crystal  functional  remark  mass density [g/cm3]
amorphous Ir–Si–B (67 at.% Ir, 4 at.% Si and 29 at.% B)  ML-r²SCAN  a learned potential made the glass  15.6
amorphous Ba37Al46Ge17  ML-r²SCAN  a learned potential made the glass  4.0
amorphous Ge–Sb–Te–S (9 at.% Ge, 39 at.% Sb, 45 at.% Te and 7 at.% S)  ML-r2SCAN+rVV10  a learned potential made the glass  5.6
amorphous Al54Zr28Co18 oxide  ML-r2SCAN+rVV10  a learned potential made the glass  4.3